Estimates, from a fitted model

Columns: ML-estimated band gap [eV]; ML-estimated thermal conductivity [W/(m K)]; ML-estimated Debye characteristic temperature [K]
NiO$_{0.74}$F$_{0.26}$, 3.75 14.4 510
Ca$_2$As$_2$S$_5$, 2.24 1.34 280
CsBaF$_3$, 9.84 1.55 220
Ca$_{0.75}$Zn$_{0.25}$Te, 2.20 1.28 210
CsFe$_2$Cl$_{1.57}$I$_{3.43}$, 2.60 0.62 120
BiSbSe$_{2.73}$S$_{0.27}$, 0.86 0.55 170
Mn$_2$TlAu$_3$Se$_2$S$_3$, 1.23 0.71 150
EuRuO$_3$, 0.79 4.80 410
CsMo0.9Ta0.1F6, 2.12 1.02 160
Sn$_{0.96}$Cu$_{0.04}$S$_2$, 1.91 3.56 240
Ba$_2$Sn$_{0.08}$Pb$_{0.92}$O$_4$, 1.59 1.46 290
NaNb2AsS10, 1.75 1.40 240
GaLa$_4$S$_9$Sb (Aea2, #41), 2.35 0.81 270
CsZn3S2, 2.15 0.87 230
RbSiBiTe$_4$, 0.90 0.435 130
Sr$_5$Sn$_2$B$_6$, 0.82 3.45 360